Rough figures, taken from calculations and perturbed at random

At the approximate hybrid DFT (HSE06) level, the Ta(Hf)–Y(Hf) complex in baddeleyite-type hafnium(IV) oxide (remark: the host may rearrange around Y_Hf(+1)) shows a binding energy (energy cost of separating the pair) for Fermi level at the host's own trapped hole's level of 0.08 eV.